Machine-learning estimates for possibly hypothetical materials:

ML-r²SCAN+rVV10 predicts that the Td-WTe2–monolayer gallium(II) sulfide interface has an unrelaxed interfacial cleavage energy of 0.2 J m⁻².
ML-HSE06 predicts that tetragonal AgMg2AlSe4 (space group I-42m) has a clamped-ion dielectric permittivity ε(∞) of 5.0.
an ML model of a dielectric-dependent hybrid+SOC predicts that the β-Al1.25In0.25Ga0.5O3–β-(Al0.25Ga0.75)2O3 heterointerface, strained to β-Al1.25Ga0.75O3 (001) (remark: this method failed a lab check) has a conduction band lineup (β-Al0.5Ga1.5O3 measured from β-Al1.25In0.25Ga0.5O3) of -0.2 eV.
ML-HSE06+SOC gives the AlGaAs (56.25% Al)–Al0.25Ga0.75As0.1875P0.5625Sb0.25 heterointerface, strained to AlAs (110) (remark: this method failed a lab check) a conduction band lineup (Al0.25Ga0.75As0.1875P0.5625Sb0.25 measured from Al0.5625Ga0.4375As) of 0.0 eV.
ML-r²SCAN+rVV10 with HSE06 band edges gives the orthorhombic silicon disulfide (010)/rhombohedral zinc metatitanate (10-14) heterointerface a valence band lineup (SiS2 measured from ZnTiO3) of 1.0 eV.
ML-r2SCAN gives orthorhombic Co2CrN3 (space group Imm2) a shear modulus of 55 GPa.
ML-r²SCAN+rVV10 predicts that the chromium(110)–monolayer bismuth oxychloride interface has an unrelaxed interfacial cleavage energy of 1.5 J m⁻².
ML-r²SCAN+rVV10 gives orthorhombic NaBa2SbS4 (space group Fmm2) an estimated E_g of 2.0 eV.